Machine-learning estimates, not calculations

| Compound | Method | Remark | Work of separation [J/m²] |
|---|---|---|---|
| film of strontium orthotitanate (001) on AlInAs2(001) [zincblende (100)] | estimated r2SCAN+rVV10 | - | 0.82 |
| P63/mmc Hf(10-10) on Fddd RuAl2(101) | estimated r2SCAN+rVV10 | this method failed a lab check: work of separation | 3.73 |
| film of SrMg2Bi2(0001) on gallium selenide (0001) (P6_3/mmc) | estimated r2SCAN+rVV10 | - | 0.25 |
| film of copper cadmium tin sulfide (001) on perovskite calcium stannate (010) | estimated r2SCAN+rVV10 | - | 0.85 |
| film of Ru2Si(001) on copper germanide (001) | estimated r2SCAN+rVV10 | - | 3.73 |
| film of zirconium(0001) on hafnium digermanide (021) | estimated r2SCAN+rVV10 | - | 3.32 |
| Pm-3n Nb3Sn(110) on P6/mmm NbB2(10-11) | estimated r2SCAN+rVV10 | - | 4.38 |
| film of ditungsten boride (101) on monoclinic molybdenum dioxide (10-1) | estimated r2SCAN+rVV10 | - | 3.09 |
| film of InGaN2(010) [wurtzite (10-10)] on strontium orthotitanate (001) | estimated r2SCAN+rVV10 | - | 1.15 |
| film of lithium(100) on MnIr(101) | estimated r2SCAN+rVV10 | - | 2.39 |
| tantalum(110) coating on platinum silicide (111) | estimated r2SCAN+rVV10 | this method has passed no lab check, and failed one on pairs that react | 4 |
| film of Li2CeP2(0001) on ferroelectric orthorhombic hafnium oxide (100) | estimated r2SCAN+rVV10 | - | 0.98 |
| film of nickel monoaluminide (110) on copper dialuminide (101) | estimated r2SCAN+rVV10 | - | 2.97 |
| film of TmMg(100) on Nb3Se4(10-10) | estimated r2SCAN+rVV10 | - | 2.24 |
| film of Pd2B(110) on strontium telluride (100) | estimated r2SCAN+rVV10 | this method failed a lab check: work of separation | 1.15 |
| I4/mcm Co2B(110) on P63/m PrBr3(11-20) | estimated r2SCAN+rVV10 | this method failed a lab check: work of separation | 0.85 |
| film of MgPd(111) on Ti3AlC(111) | estimated r2SCAN+rVV10 | - | 3.31 |
| I41/amd ZrSiO4(110) on Pnma BaCl2(100) | estimated r2SCAN+rVV10 | - | 0.9 |
| sodium(110) coating on corundum-structured alumina(01−12) | estimated r2SCAN+rVV10 | this method failed a lab check: a work of adhesion's change between two substrates | 0.66 |
| film of YNi2(110) on c-BN(110) | estimated r2SCAN+rVV10 | this method failed a lab check: work of separation | 2.43 |
| film of gallium arsenide (110) on zinc germanium arsenide (110) | estimated r2SCAN+rVV10 | - | 1.67 |
| P4/mmm MnGa(001) on P42/mnm IrO2(110) | estimated r2SCAN+rVV10 | - | 4.23 |
| film of indium(001) on zirconium monotelluride (10-10) | estimated r2SCAN+rVV10 | - | 0.62 |
| film of FeAl3Si2(100) on ScNiSb(100) | estimated r2SCAN+rVV10 | this method failed a lab check: work of separation | 2.09 |